# Machine-learning estimates for known or invented materials

formula, space group, theory, result
CuMnIrO6, P-31c, ML-r²SCAN+U, formation energy -1.07 eV/atom
Zr8Ag, I4/mmm, ML-r2SCAN meta-GGA, plasma frequency 3.35 eV
Sr4In5Ge2 (100) surface, P2/m, ML-RPBE, adsorption energy of CH3 by RPBE 0.70 eV
Nb2Mn3Ir (01-18) surface, R-3m, an ML model of the study of adsorption in HSE06 (starting from r²SCAN's structures), adsorption energy of O by HSE06 -2.21 eV